Surrogate-model predictions

{"compound": "zinc-blende GaAs", "system": "Fe atom at an interstitial site next to a H atom at an interstitial site", "method": "surrogate HSE06", "binding energy (positive if they attract) (Fermi level at the conduction band's bottom) [eV]": 0.53}